Surrogate-model predictions

Compound, Symmetry, System, Method, Result
cubic diamond (C), -, Be on C's site next to interstitial Na, ML-estimated HSE06, neutral-state association energy 6.55 eV
rutile GeO2, -, Ti_Ge substitutional defect paired with one Hf atom in place of a host Ge atom at nearest-neighbour distance, estimated HSE06, "binding energy, neutral complex from neutral partners 0.1 eV"
4H-SiC, -, first-neighbour pair formed by the Cu_i defect and a single P atom replacing C, ML-HSE06, binding energy (positive if they attract) (P_C(+1) + Cu_i(+1) → P_C–Cu_i(+2)) -0.32 eV
SnO2, P42/mnm, "Sn-site As with an adjacent Sn vacancy in charge state -3, rutile", ML-predicted HSE06, hopping barrier for long-range diffusion 2.65 eV